Estimated by a model fitted to DFT

## B6As(10-11) (R-3m) covered by CuI(110) (F-43m)
ML-r2SCAN+rVV10 results
interfacial work of separation: 1.3 J/m^2

## 4H SiC(0001)B on Pn-3m Cu2O(111)
ML-r2SCAN+rVV10 results
interfacial work of separation: 2.46 J/m^2

## NbTe4(111) (P4/mcc) covered by TaB2(10-11) (P6/mmm)
ML-r2SCAN+rVV10 results
interfacial work of separation: 1.29 J/m^2

## I4/mcm CoSn2(110) on Fm-3m SnF3(100)
ML-r2SCAN+rVV10 results
remark: this method failed a lab check: work of separation
interfacial work of separation: 0.51 J/m^2

## Pm-3m LiTl(110) on F-43m NiMnSb(110)
ML-r2SCAN+rVV10 results
interfacial work of separation: 1.57 J/m^2

## Hf(0001) on a NiGe(210) substrate
ML-r2SCAN+rVV10 results
remark: this method has passed no lab check, and failed one on pairs that react
interfacial work of separation: 3.41 J/m^2

## Cd(0001) on a Ru-terminated RuSi(111) substrate
ML-r2SCAN+rVV10 results
remark: this method has passed no lab check, and failed one on pairs that react
interfacial work of separation: 2.23 J/m^2

## Pm-3m TbHg(100) on Pnma Sr2Sn(100)
ML-r2SCAN+rVV10 results
remark: this method failed a lab check: work of separation
interfacial work of separation: 1.36 J/m^2

## CoGe2(201) (Cmce) covered by TaB2(10-11) (P6/mmm)
ML-r2SCAN+rVV10 results
interfacial work of separation: 2.58 J/m^2

## AgMg(110) on an AlPO4(10−12) substrate
ML-r2SCAN+rVV10 results
remark: this method failed a lab check: a work of adhesion's change between two substrates
interfacial work of separation: 0.78 J/m^2

## Fd-3m Si(111) on I4/mmm Cs2HgO2(101)
ML-r2SCAN+rVV10 results
interfacial work of separation: 0.38 J/m^2

## I-43d Y2C3(110) on Fm-3m PbS(110)
ML-r2SCAN+rVV10 results
remark: this method failed a lab check: work of separation
interfacial work of separation: 1.89 J/m^2

## SnO2(110) (P42/mnm) covered by ScPt3(110) (Pm-3m)
ML-r2SCAN+rVV10 results
remark: this method failed a lab check: work of separation
interfacial work of separation: 1.99 J/m^2

## ZrTe3(001) (P21/m) covered by Ni3Se2(10-11) (R32)
ML-r2SCAN+rVV10 results
interfacial work of separation: 0.54 J/m^2

## TiRe(110) (Pm-3m) covered by W(110) (Im-3m)
ML-r2SCAN+rVV10 results
interfacial work of separation: 7.25 J/m^2

## Ba3P2O8(0001) (R-3m) covered by TiSb2(110) (I4/mcm)
ML-r2SCAN+rVV10 results
remark: this method failed a lab check: work of separation
interfacial work of separation: 0.46 J/m^2